To the reader: each result here is what a machine-learned model estimates the named functional would give, not a calculation or measurement. Some random noise has been added.

When one Te atom in place of a host Si atom at an interface site in the Hf2Ga3 (relaxed from COD 1522706)/Si(110) stack (remark: an idealized interface) is treated with surrogate r2SCAN, the dopant segregation energy (best interface site relative to the semiconductor interior, negative if the interface is preferred) is about -2.87 eV.
In the surrogate r2SCAN description of substitutional P on the Si site at the interface of Si(110) with an overlayer of W (remark: an idealized interface), the segregation energy (final minus initial energy as the dopant leaves the semiconductor interior for the best interface site) is -1.3 eV.
Note on the defect in Si made by adding the Nb interstitial to a single GeV defect: trap binding energy (last interstitial only, all species neutral, positive if trapped) with surrogate HSE06 is about 2.7 eV.
Q: What is the surrogate r2SCAN relaxed work of separation (impurity left on the energetically preferred surface) for the Au(111)/RhSi(001) (FeSi structure) stack with a sheet density of 5.5e14 B atoms per cm² between the layers (remark: not checked against measurements)? A: 1.48 J/m2.
For the nearest-neighbour pair of one Ba atom in place of a host Si atom and Ba substituting for Si in SiGe, ordered as zinc blende (the real alloy is random), surrogate HSE06 gives the pair binding energy (energy of the isolated neutral defects minus that of the neutral pair) as 1.4 eV.
The entry for SiGe containing one Ta atom in an interstitial position and H at a site normally held by Si as nearest neighbours records the surrogate HSE06 binding energy (cost of moving the two defects far apart, all species neutral) as 2.7 eV.
For Sb substituting for Si at an interface site in the Bi (arsenic type)/Si(111) stack (remark: an idealized interface), the interfacial segregation energy (energy at the preferred interface site, taking the semiconductor interior as zero) at the surrogate r2SCAN level of theory is -0.9 eV.
For reference, the surrogate HSE06 binding energy (drop in energy from two distant neutral defects to one neutral pair) for SiGe, ordered as zinc blende (the real alloy is random) containing substitutional Sr on the Ge site and the S interstitial as nearest neighbours is 2.6 eV.
For the pair stabilization energy (energy saved by combining two neutral defects into a neutral complex) of the product of an extra Cu atom between lattice sites falling into a vacant lattice site in silicon, surrogate HSE06 yields about 3.74 eV.
Checked the surrogate HSE06 binding energy for Sb occupying one In site in the first coordination shell of the Ti_In substitutional defect in InP (F-43m) (remark: all defects neutral) and got about 0.6 eV.
Estimated work of adhesion (energy per area to part the interface into relaxed surfaces, leaving the impurity where the energy is lower) for the W(110)/rock salt-type TaN(110) interface after the addition of S impurities at 2.4e14 cm⁻² (remark: not checked against measurements) (surrogate r2SCAN): 2.0 J/m².
Estimated interfacial work of separation for an overlayer of Cu(111) on In2O3(0001) (corundum structure) with Cl at a coverage of 3/4 ML at the buried interface (remark: this method failed a lab check: a work of adhesion's change between two substrates) (surrogate r2SCAN+rVV10): about 0.7 J/m2.
We report the surrogate r2SCAN+rVV10 film-substrate work of separation (including relaxation, with the impurity remaining on the surface where it is more stable) for W(110) on molybdenum disilicide-type WSi2(101) with 12.3 atoms of C per square nanometre trapped beneath the film (remark: this method has passed no lab check, and failed one on pairs that react) as 2.8 J/m².
Estimated defect-pair binding energy for the first-neighbour pair formed by the Ag-on-Ge substitution and the Ag-on-Ge substitution in Ge (remark: all defects neutral) (surrogate HSE06): 1.0 eV.
Here the segregation energy (energy change on moving the dopant from inside the semiconductor to its most stable interface site) for Be on the Si sublattice at the interface between ScSi and Si(111) (remark: an idealized interface) is given by surrogate r2SCAN as -1.8 eV.
In this work, the best-site segregation energy for an interstitial F atom at the junction of ZrGe and Ge(001) (remark: an idealized interface) at the surrogate r2SCAN level is -1.56 eV.
Entry for the V_Zr defect as a nearest neighbour of substitutional Ca on the Hf site in Hf0.5Zr0.5O2 in hafnia's polar orthorhombic form, with Hf and Zr in alternate (001) planes: surrogate HSE06 pair binding energy (energy of the isolated neutral defects minus that of the neutral pair) = 0.41 eV.
